Properties predicted by machine learning for known or invented materials

an ML model of a dielectric-dependent hybrid+SOC run on Sr0.5Pb0.5TiO3/LaSc0.5Y0.5O3 heterojunction on a (001) LaInO3 substrate (remark: this method failed a lab check) finished: conduction band offset E_c(second layer) − E_c(first layer) = 3.02 eV
an ML model of a dielectric-dependent hybrid+SOC run on β-(Al0.125Ga0.875)2O3/β-Al1.25In0.25Ga0.5O3 heterojunction on a (001) β-Al0.75Ga1.25O3 substrate (remark: this method failed a lab check) finished: conduction band offset E_c(second layer) − E_c(first layer) = 0.45 eV
ML-r²SCAN+rVV10 with HSE06 band edges run on KF(100) [Fm-3m] on a K2Se3(100) [Cmc2_1] substrate finished: valence band offset E_v(film) − E_v(substrate) = -2.81 eV
ML-hybrid DFT (HSE06) run on Ru3Cu3Li6NaBrF26 in Cmmm finished: high-frequency dielectric constant = 2.76